At the ML-DFT-HSE06 level, melt-quenched amorphous Si18.8Y9.8Sc7.6O63.8 (remark: a learned potential made the glass) shows an estimated gap with tail states of 5.7 eV.
According to ML-DFT-HSE06, melt-quenched amorphous Si28.3Ti5O66.7 (remark: a learned potential made the glass) has an estimated gap with tail states of 5.3 eV.
At the ML-DFT-r2SCAN level, amorphous Mg46Si29Al25 oxide (remark: a learned potential made the glass) shows an estimated gap with tail states of 4.1 eV.
According to ML-DFT-r2SCAN, melt-quenched amorphous Mg21.9Al15.8Si3.1La3.1O56.2 (remark: a learned potential made the glass) has an estimated gap with tail states of 3.8 eV.
According to ML-DFT-HSE06, melt-quenched amorphous TeSe (atomic ratio Te:Se = 27:73) (remark: a learned potential made the glass) has an estimated gap without tail states of 1.6 eV.
According to ML-DFT-r2SCAN, amorphous Si83Y10Sr7 oxide (remark: a learned potential made the glass) has an estimated gap with tail states of 4.7 eV.
According to ML-DFT-r2SCAN, melt-quenched amorphous La–Si–Ti–O–N (19.4 at.% La, 18.2 at.% Si, 2 at.% Ti, 42.3 at.% O and 18.1 at.% N) (remark: a learned potential made the glass) has an estimated gap with tail states of 2.9 eV.
According to ML-DFT-HSE06, amorphous Ge56Si6Te22Se16 (remark: a learned potential made the glass) has an estimated gap without tail states of 1.4 eV.
According to ML-DFT-r2SCAN, melt-quenched amorphous Si25.8Mg6Al1.8Ta1.8O64.7 (remark: a learned potential made the glass) has an estimated gap with tail states of 4.2 eV.
According to ML-DFT-HSE06, melt-quenched amorphous Si17Al14.8Y3.3Sr1.8O63 (remark: a learned potential made the glass) has an estimated gap with tail states of 5.6 eV.
According to ML-DFT-r2SCAN, melt-quenched amorphous Al–Si–O–N (32 at.% Al, 9 at.% Si, 44.8 at.% O and 14.2 at.% N) (remark: a learned potential made the glass) has an estimated gap with tail states of 3.4 eV.
According to ML-r²SCAN+D3, melt-quenched amorphous GeSiAsTeSe (atomic ratio Ge:Si:As:Te:Se = 26:25:17:22:10) (remark: a learned potential made the glass) has an estimated gap without tail states of 1.2 eV.
According to ML-r²SCAN+D3, melt-quenched amorphous AsSbSeS (atomic ratio As:Sb:Se:S = 7:17:67:9) (remark: a learned potential made the glass) has an estimated gap without tail states of 1.2 eV.
At the ML-DFT-HSE06 level, amorphous Ge10As5Te79Si6 (remark: a learned potential made the glass) shows an estimated gap without tail states of 1.3 eV.
At the ML-DFT-HSE06 level, melt-quenched amorphous GeSbS (atomic ratio Ge:Sb:S = 17:50:33) (remark: a learned potential made the glass) shows an estimated gap without tail states of 1.4 eV.
According to ML-DFT-r2SCAN, amorphous Si54Sc40Mg6 oxide (remark: a learned potential made the glass) has an estimated gap with tail states of 4.3 eV.
According to ML-DFT-r2SCAN, melt-quenched amorphous Si–Al–O–N (27.9 at.% Si, 8.3 at.% Al, 54.9 at.% O and 8.9 at.% N) (remark: a learned potential made the glass) has an estimated gap with tail states of 4.1 eV.
At the ML-DFT-HSE06 level, melt-quenched amorphous La20.6Al12.8Si5.4O61.1 (remark: a learned potential made the glass) shows an estimated gap with tail states of 5.3 eV.
At the ML-DFT-r2SCAN level, melt-quenched amorphous Sr–Si–O–N (32.6 at.% Sr, 12.7 at.% Si, 48.1 at.% O and 6.6 at.% N) (remark: a learned potential made the glass) shows an estimated gap with tail states of 2.6 eV.
According to ML-DFT-HSE06, amorphous Sb14S71Te15 (remark: a learned potential made the glass) has an estimated gap without tail states of 1.8 eV.
At the ML-DFT-HSE06 level, melt-quenched amorphous Si–Mg–Ta–O–N (32.1 at.% Si, 3 at.% Mg, 2.6 at.% Ta, 39.2 at.% O and 23 at.% N) (remark: a learned potential made the glass) shows an estimated gap with tail states of 3.7 eV.
According to ML-DFT-HSE06, melt-quenched amorphous Si–Y–Al–O–N (26.1 at.% Si, 8.2 at.% Y, 3 at.% Al, 50.2 at.% O and 12.5 at.% N) (remark: a learned potential made the glass) has an estimated gap with tail states of 4.8 eV.
According to ML-DFT-HSE06, amorphous La62As38 oxide (remark: a learned potential made the glass) has an estimated gap with tail states of 5.0 eV.
According to ML-DFT-r2SCAN, amorphous Fe53Sc47 oxide (remark: a learned potential made the glass) has an estimated gap with tail states of 3.0 eV.
According to ML-DFT-HSE06, melt-quenched amorphous Y–Si–Ta–O–N (28.4 at.% Y, 6.6 at.% Si, 3.9 at.% Ta, 51.9 at.% O and 9.2 at.% N) (remark: a learned potential made the glass) has an estimated gap with tail states of 4.2 eV.
According to ML-DFT-HSE06, melt-quenched amorphous Ge22.4Al13.1O64.5 (remark: a learned potential made the glass) has an estimated gap with tail states of 4.7 eV.
According to ML-DFT-r2SCAN, melt-quenched amorphous Si17Ti16.3O66.7 (remark: a learned potential made the glass) has an estimated gap with tail states of 3.2 eV.
At the ML-DFT-HSE06 level, amorphous Si68La25Al7 oxynitride with 9% N (remark: a learned potential made the glass) shows an estimated gap with tail states of 5.0 eV.
According to ML-DFT-HSE06, melt-quenched amorphous GeSiSe (atomic ratio Ge:Si:Se = 22:12:66) (remark: a learned potential made the glass) has an estimated gap without tail states of 2.4 eV.
At the ML-DFT-r2SCAN level, melt-quenched amorphous Si21.7Ti11.7O66.7 (remark: a learned potential made the glass) shows an estimated gap with tail states of 3.4 eV.
At the ML-r²SCAN+D3 level, melt-quenched amorphous SiAsTe (atomic ratio Si:As:Te = 4:38:58) (remark: a learned potential made the glass) shows an estimated gap without tail states of 1.0 eV.
At the ML-DFT-HSE06 level, melt-quenched amorphous SiAsSbSe (atomic ratio Si:As:Sb:Se = 5:47:30:18) (remark: a learned potential made the glass) shows an estimated gap without tail states of 1.5 eV.